Crystal & Space group & Functional & Compression modulus [GPa] \\
\hline
Cs4HgBi5Au3 & Ibam & ML-r2SCAN+rVV10 & 18.7 \\